Estimated by a model fitted to DFT

zinc-blende SiGe (F-43m), P on Ge's site next to Pd on Ge's site, an ordered alloy; ML-HSE06; complex binding energy for P_{Ge}[+] + Pd_{Ge}[−] ⇌ (P_{Ge}–Pd_{Ge})[0] (> 0 is attractive): 0.41 eV
diamond-cubic germanium, vacancy-assisted diffusion of substitutional nickel on germanium sites, charge state -2; ML-estimated HSE06; migration barrier: 1.09 eV
bulk 2H-tungsten(IV) selenide, migration of the boron interstitial, charge state +3; estimated r²SCAN; migration barrier: 1.06 eV
diamond cubic Si (Fd-3m), interstitial Cu next to interstitial Na; ML-estimated HSE06 (remark: shallow levels aren't counted); charge-state transition level (0/+) referenced to the VBM: 0.95 eV
wurtzite GaN (P63mc), Hf on Ga's site next to Mg on Ga's site; ML-estimated HSE06; complex binding energy for Hf_{Ga}[+] + Mg_{Ga}[−] ⇌ (Hf_{Ga}–Mg_{Ga})[0] (> 0 is attractive): 0.54 eV
molybdenite (moly disulfide) (#194), sulfur self-interstitial complexed with an iron-for-molybdenum substitution; estimated HSE06 (remark: shallow levels aren't counted); charge-state transition level (+/2+) referenced to the VBM: 0.19 eV
4H-SiC (P63mc), Bi on C's site next to a vacancy of C; estimated HSE06; complex binding energy for Bi_{C}[0] + Vac_{C}[0] ⇌ (Bi_{C}–Vac_{C})[0] (> 0 is attractive): 3.01 eV
cubic gallium monoarsenide, gallium vacancy defect complexed with a germanium-for-gallium substitution; ML-estimated HSE06; complex binding energy for Ge_{Ga}[+] + Vac_{Ga}[3−] ⇌ (Ge_{Ga}–Vac_{Ga})[2−] (> 0 is attractive): 0.92 eV